Estimated by a model fitted to DFT

{"formula": "R-3m RbErS2(10-14) on F-43m InAs(110)", "xc": "ML-predicted r2SCAN+rVV10", "work of separation [J/m^2]": 0.47}
{"formula": "PrH2(111)/PrCd(110) interface", "xc": "ML-predicted r2SCAN+rVV10", "work of separation [J/m^2]": 1.33}
{"formula": "TaO2(100)/Al(110) interface", "xc": "ML-predicted r2SCAN+rVV10", "work of separation [J/m^2]": 1.64}
{"formula": "Nb2C(100)/PtTe(0001) interface", "xc": "ML-predicted r2SCAN+rVV10", "work of separation [J/m^2]": 2.02}